A fitted model's guesses for possibly hypothetical materials:

Immm Sr2PdO3(001) on Fm-3m Cu(111); ML-r²SCAN+rVV10 (remark: this method failed a lab check); work per unit area to separate the interface into two free surfaces 1.07 J/m²
Sm2ThTi4C3 [P2/m]; ML-r2SCAN; bulk resistivity at room temperature 69 micro-ohm cm